Estimates only: a machine-learned model predicted what each named method would give, and no value below is a calculation or measurement. Some random noise has been added.

Going by ML-predicted r2SCAN+rVV10, the relaxed work of adhesion for the K(110)/TiAl-ended antiperovskite-type Ti3AlC(001) boundary decorated with 7.2 O atoms per square nanometre (remark: this method has passed no lab check, and failed one on pairs that react) should be 0.63 J/m².
Within ML-predicted r2SCAN+rVV10, the relaxed work of separation for the Au(111)/C49-type TiSi2(001) junction incorporating an amount of C equivalent to 0.88 ML (remark: this method has passed no lab check, and failed one on pairs that react) comes to 1.5 J/m².
For ZrO2(111) (baddeleyite structure) coated with Pd(111), with 1/3 ML of Mg at the boundary (remark: this method failed a lab check: a work of adhesion's change between two substrates), we find the ML-predicted r2SCAN+rVV10 work of separation (relaxed separated slabs minus the joined interface, per unit area, with the impurity on its preferred side) to be 1.6 J/m².
With the ML-predicted r2SCAN+rVV10 functional, the relaxed work of separation (cost per unit area of detaching the film, with the impurity on the more favourable face) for the RuAl(110)/HfO2(210) (polar orthorhombic hafnia structure) junction incorporating N at an areal density of 4.4 nm^-2 (remark: this method failed a lab check: a work of adhesion's change between two substrates) works out to 1.59 J/m2.
The ML-predicted r2SCAN+rVV10 functional places the film-substrate work of separation (including relaxation, with the impurity remaining on the surface where it is more stable) for a film of W(110) on HfO2(001) (baddeleyite structure) with 4.4 N atoms per square nanometre at the interface (remark: this method failed a lab check: a work of adhesion's change between two substrates) at 2.3 J/m².
Based on ML-predicted r2SCAN, the relaxed separation work for an overlayer of Ru(0001) on Si-ended La2SiO5(010) (X1 oxyorthosilicate structure) with an amount of N equivalent to 0.20 ML at the buried interface (remark: not checked against measurements) is estimated at 0.4 J/m2.
